Crystal & Space group & Case & Functional & Remark & Result \\
\hline
Cs2MnTe2 & Ibam & - & ML-r²SCAN+rVV10 & - & second-order elastic constant C$_{66}$ 4.3 GPa \\
GaNiPu & P$\bar{6}$2m & - & ML-DFT (r2SCAN) & - & product of resistivity and electron mean free path along the most favourable axis 23.9 ×10⁻¹⁶ Ω m² \\
BaIn4Se2Te6Zn & P1 & - & ML-r²SCAN+rVV10 & - & CB1–CB2 separation 0.45 eV \\
Mg5Cu3 & P-62m & - & ML-DFT (r2SCAN) & - & interband ε$_{2}$ at 0.5 eV 102 \\
GaScBa$_{3}$HN$_{3}$F$_{4}$ & Cc & evaluated at temperature T = 300 K & ML-DFT (r2SCAN) & - & median phonon MFP for thermal transport 16.4 nm \\
IrTl$_{3}$Cl$_{6}$ & P2 & - & ML-r²SCAN shifted to the HSE06 gap + spin-orbit coupling & - & refractive index along the c axis at 589 nm 2.18 \\
VAlCaO$_{5}$ & Pbca & - & ML-r²SCAN shifted to the HSE06 gap & - & Abbe's number 25.7 \\
Ag(001) on a PbO(001) substrate & - & - & ML-r²SCAN+rVV10 & this method failed a lab check & work of adhesion (lesser of the work of separation and twice the metal surface energy) 0.58 J/m2 \\
hexagonal Sm3NiAlS7 & P63, #173 & 300 K & ML-DFT (r2SCAN) & - & median heat-carrier lifetime 14.7 ps \\
BiBa$_{2}$Cs$_{2}$Sb & P4mm & - & ML-r²SCAN shifted to the HSE06 gap + spin-orbit coupling & - & n$_{⊥c}$ (λ = 589 nm) 3.22 \\
interface of AlAs$_{0.9375}$P$_{0.0625}$ with InP on a (001) GaAs substrate & - & - & ML-HSE06 + spin-orbit coupling & - & predicted E$_{g}$(AlAs$_{0.9375}$P$_{0.0625}$) 1.98 eV \\
TaMn$_{5}$C$_{6}$ & C2/m & - & ML-DFT (r2SCAN) & - & unscreened Drude plasma energy 2.81 eV \\
RbCo(HCO$_{2}$)$_{3}$ & C2/c & - & ML-r²SCAN+U & - & frequency of the highest phonon mode 3115 1/cm \\
YSiBO5 & P31 & - & ML-hybrid DFT (HSE06) & - & optical polarizability 7.9 Å³ per formula unit \\
CrGaS$_{3}$ & Pnma & - & ML-r²SCANh & - & ρ 3.51 g/cm³ \\
Li$_{3}$Ra$_{4}$Ba$_{2}$C$_{3}$N$_{6}$Cl$_{9}$ & P$\bar{1}$ & - & ML-DFT (r2SCAN) & - & polaron binding energy E$_{pol}$ (electron) 132 meV \\
Ag$_{4}$P$_{2}$S$_{7}$ & C2/c & Ag self-interstitial (Ag$_\text{i}$), Δμ at the growth limit of lowest defect ΔH$_{f}$ & ML-r²SCAN with HSE06 band edges & further charges may be stable & ΔE$_{f}$(q = -1) with the Fermi energy at the VBM 3.52 eV \\
Pt$_{2}$Ta & Pnma & (001) surface plane & ML-DFT (r2SCAN) & - & half the trace of the surface stress tensor (tensile positive) 3.01 N/m \\
Al$_{3}$Mg$_{4}$Si$_{3}$O$_{12}$Cl & P$\bar{4}$3n & - & ML-DFT (r2SCAN) & - & maximum shear piezoelectric response d$_{shear}$ 5.9 pC/N \\
Al$_{2}$Te$_{2}$O & Imm2 & (110) surface plane & ML-r²SCAN+rVV10 & - & half the trace of the surface stress tensor (tensile positive) 0.08 N/m \\
Ta$_{2}$Ti$_{6}$N & C2/m & - & ML-DFT (r2SCAN) & - & R$_{min}$ at the reflectivity dip 48.7 % \\
AlNiNd$_{3}$S$_{7}$ & P6$_{3}$ & - & ML-r²SCAN shifted to the HSE06 gap & - & n$_{⊥c}$ (λ = 589 nm) 2.59 \\
Ga$_{3}$Cu$_{4}$Mg$_{2}$Si & P$\bar{4}$m2 & - & ML-DFT (r2SCAN) & - & interband ε$_{2}$ at 2 eV 15.8 \\
P63/mmc Re(10-10) on P42/mnm SnO2(101) & - & - & ML-r²SCAN+rVV10 & - & shortest nearest-neighbor distance across the interface 1.93 angstrom \\